Estimated by a model fitted to DFT

## SiC in F-43m, vacancy-mediated Co diffusion, 3C, on Si's site, paired with a vacancy of Si, charge +1
surrogate r2SCAN results
migration energy: 5.55 eV

## ZrO2 in P42/nmc, Ga(i), q = +3, tetragonal
ML-r2SCAN results
energy barrier for diffusion (excluding formation): 1.98 eV